* Na3Ca3AlAs4 [P6_3mc]: ML-r2SCAN+rVV10 hole effective mass m_h* 0.54 mₑ
* B14H24P2 [C2/m]: ML-r2SCAN+rVV10 hole effective mass m_h* 4.5 mₑ
* CsErO2 [I-42d]: ML-DFT-r2SCAN hole effective mass m_h* 2.94 mₑ
* SrFeBAs2O8(OH)2 [C2/c]: ML-r2SCAN+U hole effective mass m_h* 9.0 mₑ
* Ca3PbCl8 [R-3m]: ML-r2SCAN+rVV10 hole effective mass m_h* 1.93 mₑ
* ordered K1.5Na0.5CeO3 [P-1]: ML-DFT-r2SCAN hole effective mass m_h* 8.0 mₑ
* SrCa2Ga6Si7S8O18 [P-1]: ML-DFT-r2SCAN hole effective mass m_h* 7.8 mₑ
* AgMgAlF6 [P-31c]: ML-DFT-r2SCAN hole effective mass m_h* 7.6 mₑ
* LiCa2CoN2 [P4_2/mnm]: ML-DFT-r2SCAN hole effective mass m_h* 7.9 mₑ
* C10H13LiO9 [P-1]: ML-r2SCAN+rVV10 hole effective mass m_h* 9.7 mₑ
* Sr2SbO2SI [P2_1/m]: ML-r2SCAN+rVV10 hole effective mass m_h* 1.84 mₑ
* Ba2Cd2O2TeSe [P1]: ML-HSE06 with spin-orbit coupling where it matters, averaged at 300 K, over all directions average effective mass of holes with the HSE06 hybrid functional 0.75 mₑ